Approximate values from a learned model (not simulated directly).

[ML-r2SCAN meta-GGA] CsNa2BSe3 (Pnma): estimated band gap volume deformation potential = 0.5 eV